Estimates for ideal, clean interfaces

Q: What does ML-predicted r²SCAN+rVV10 give for body-centered tetragonal In(110)/monoclinic AlNbO₄(001) (remark: this method failed a lab check: work of separation)?
A: The interfacial work of separation is 0.3 J/m^2.